Surrogate-model predictions

{"formula": "polar orthorhombic HfO2", "case": "nearest-neighbor pair of a K atom at an interstitial site and Te in place of one O atom", "xc": "ML-HSE06", "stabilization energy of the pair in Te_O(+4) + K_i(+1) → Te_O–K_i(+5) [eV]": -0.29}
{"formula": "germanium", "case": "S on Ge's site next to interstitial Li", "xc": "surrogate HSE06", "binding energy evaluated at mid-gap [eV]": 0.53}
{"formula": "wurtzite AlN", "case": "nearest-neighbor pair of substitutional W on the Al sublattice and Ca replacing an Al atom", "xc": "surrogate HSE06", "stabilization energy of the pair in Ca_Al(-1) + W_Al(-1) → Ca_Al–W_Al(-2) [eV]": -0.25}
{"formula": "wurtzite GaN", "case": "Ti on Ga's site next to interstitial Li", "xc": "estimated HSE06", "fixed-charge binding energy (q = +2) [eV]": -0.38}
{"formula": "monoclinic ZrO2", "case": "O at an interstitial site and Y at a site normally held by Zr side by side", "xc": "ML-HSE06", "pair binding energy at total charge -3 [eV]": -0.06}
{"formula": "bixbyite In2O3", "case": "vacancy of In next to interstitial Fe", "xc": "ML-HSE06", "binding energy (positive if they attract) (v_In(-3) + Fe_i(+2) → v_In–Fe_i(-1)) [eV]": 4.6}
{"formula": "zinc-blende GaAs", "case": "nearest-neighbor pair of selenium in place of one arsenic atom and an oxygen atom occupying an arsenic site", "xc": "ML-predicted HSE06", "stabilization energy of the pair in O_As(-1) + Se_As(+1) → O_As–Se_As(0) [eV]": 0.71}